Neural-network predictions (not first-principles results)

ML-r2SCAN+rVV10 with HSE06 band edges run on ZrMo2 (100)/MgS (100) contact (remark: this method failed a lab check) finished: electron injection barrier = 0.9 eV
ML-r2SCAN+rVV10 with HSE06 band edges run on Nb3Si2 (100)/TiO2 (101) (I41/amd) contact (remark: this method failed a lab check) finished: electron injection barrier = 0.1 eV